Throughout this document, values are a machine-learned model's estimates of what the named functional would produce, not calculations or measurements. Some random noise has been added.

Within the ML-HSE06 approximation, the complex binding energy (positive = bound) for neutral pair from neutral constituents for a pair made of a Br substitutional on O and Au in an interstitial position in corundum (aluminum oxide) takes the value about 3.14 eV.
In this work, the binding energy (positive if they attract) (between neutral defects) for a chlorine-on-oxygen substitution next to the zirconium vacancy in zircon (ZrSiO4) at the ML-HSE06 level is about 6.90 eV.
Using ML-HSE06, we find that the complex binding energy for neutral defects (isolated defects minus complex) for the (Pt_i + Sn_Sr) complex in tetragonal SrTiO3 is 1.0 eV.
ML-HSE06 complex binding energy (> 0 is attractive) for neutral pair from neutral constituents for La on Si's site next to interstitial Cu in 4H-SiC (P63mc): 3.09 eV.
Within the ML-HSE06 approximation, the binding energy (positive if they attract) (between neutral defects) for the beryllium-phosphorus pair (Be_Ga–P_Ga) in wurtzite gallium nitride takes the value 3.6 eV.
The value we adopt for the ML-HSE06 binding energy (positive if they attract) (between neutral defects) of Sb on La's site next to W on La's site in rhombohedral LaAlO3 (R-3c) is about 0.74 eV.
The ML-HSE06 result for the E_b (isolated defects minus complex) for neutral defects of a complex of an interstitial sodium atom and a substitutional cadmium impurity at the gallium site (Naᵢ–Cd_Ga) in zincblende GaAs is about 1.88 eV.
We consider the complex formed by substitutional Bi on the B site and substitutional Ba on the B site in zinc-blende BAs, for which the ML-HSE06 binding energy (positive if they attract) (between neutral defects) is 1.2 eV.
Note that the ML-HSE06 complex binding energy (positive means attraction) for neutral pair from neutral constituents for the Sb_O-Cl_O associate in wurtzite beryllium oxide (P6₃mc) is 3.6 eV.
Evaluating the defect binding energy (pair and separate parts all uncharged, positive means bound) for the first-neighbour pair formed by a vacancy on the Se sublattice and the Si_Se substitutional defect in 1L molybdenum diselenide with ML-HSE06 gives 1.3 eV.
Our ML-HSE06 estimate of the E_bind (positive means attraction) for neutral defects for Li_Zn–Ca_Ga in InGaZnO₄ (#10, ordered alloy) is -0.1 eV.
Result for F on P's site next to interstitial Co in zinc-blende GaP (F-43m), ML-HSE06 level, binding energy (positive if they attract) (between neutral defects): 2.1 eV.
If you need the binding energy (drop in energy from two distant neutral defects to one neutral pair) for the nearest-neighbour configuration of an adsorbed molybdenum atom and rhenium on the W sublattice in 1L tungsten disulfide, ML-HSE06 gives 2.3 eV.
Q: What is the ML-HSE06 association energy (neutral defects, positive = bound) for aluminum-site yttrium paired with an oxygen vacancy (Y_Al–V_O) in θ-Al2O3? A: 0.3 eV.
Here the complex binding energy (energy cost of separating the pair) for neutral pair from neutral constituents for the titanium–carbon complex (Ti_i–C_O) in HfSiO4 (I41/amd) is given by ML-HSE06 as 6.6 eV.
The ML-HSE06 number for the binding energy of the complex for neutral defects (positive = bound) of a defect pair of a P substitutional on N and a Sr substitutional on Si in β-Si3N4 is 2.3 eV.
